A fitted model's guesses (not first-principles results):

Crystal; Space group; Case; Theory; Remark; E_vac − E_VBM [eV]
tetragonal K₂NiBr₄ (potassium nickel bromide); P4/mmm, #123; (110) face, from the bulk band edges; ML-DFT-HSE06; -; 6.13
NbTa3O10; P-4m2; (001) surface, from the bulk band edges; ML-r²SCAN+rVV10; -; 8.14
triclinic Mg₃Ca₃Te₂O₁₂(11̄0); P1, #1; from the bulk band edges; ML-r²SCAN+rVV10; -; 6.42
orthorhombic Bi₆Cr₂S₁₅ (bismuth chromium sulfide); Ccc2, #37; (100) face, from the bulk band edges; ML-DFT-r2SCAN; -; 5.64
orthorhombic YLuO₃ (yttrium lutetium oxide); Pnma, #62; (001) face, from the bulk band edges; ML-DFT-r2SCAN; -; 5.47
monoclinic GeSnSe₃(101); P2₁/c, #14; from the bulk band edges; ML-r²SCAN+rVV10; -; 5.15
Be₂Ho₂GeO₇ melilite(100); -; from the bulk band edges; ML-DFT-HSE06; 4f levels left out; 7.20
monoclinic Tl₂Se₂O₇(021); C2/c, #15; from the bulk band edges; ML-DFT-HSE06; -; 7.54
Zn3Cd2HgS6; I-43d; (211) surface, from the bulk band edges; ML-DFT-r2SCAN; -; 6.30
cubic CaS (calcium sulfide); Fm3̄m, #225; (111) face, from the bulk band edges; ML-DFT-HSE06; -; 4.70
tetragonal Mg₂Sc₂O₅ (magnesium scandium oxide); I4₁md, #109; (110) face, from the bulk band edges; ML-DFT-HSE06; -; 6.48
monoclinic SrFeGe₂O₈(100); C2/m, #12; from the bulk band edges; ML-r²SCAN+U; -; 7.74
tetragonal BaO₂ (barium peroxide); I4/mmm, #139; (105) face, from the bulk band edges; ML-DFT-HSE06; -; 4.64
CaZnCoF6; P-31c; (2-1-16) surface, from the bulk band edges; ML-r²SCAN+U; -; 6.99
orthorhombic Ac₂MnAlO₅ (actinium manganese aluminum oxide); Ima2, #46; (110) face, from the bulk band edges; ML-r²SCAN+U; -; 3.07
triclinic SrMnP₂O₇ (strontium manganese pyrophosphate); P1̄, #2; (010) face, from the bulk band edges; ML-DFT-HSE06; -; 7.15
NaMgAs; P63/mmc; (11-20) surface, from the bulk band edges; ML-DFT-HSE06; -; 4.51
tetragonal La₂MoO₅ (lanthanum molybdenum oxide); I4/m, #87; (211) face, from the bulk band edges; ML-DFT-HSE06; -; 5.32
tetragonal AgAlSe₂ (silver aluminum selenide); I4̄2d, #122; (110) face, from the bulk band edges; ML-r²SCAN+rVV10; -; 5.99
orthorhombic SrSc₂Se₄ (strontium scandium selenide); Pnma, #62; (001) face, from the bulk band edges; ML-DFT-HSE06; -; 5.75
RaSbF5; Pbcm; (010) surface, from the bulk band edges; ML-DFT-r2SCAN; -; 7.15
Na3Ca3CuSe3Br10; P2/m; (101) surface, from the bulk band edges; ML-r²SCAN+rVV10; -; 5.87
orthorhombic Y₄P₂H₂F₂₁(230); Pmn2₁, #31; from the bulk band edges; ML-r²SCAN+rVV10; -; 9.21
monoclinic Ca₅V₂O₁₀ (calcium vanadium oxide); P2₁/c, #14; (210) face, from the bulk band edges; ML-DFT-HSE06; -; 6.32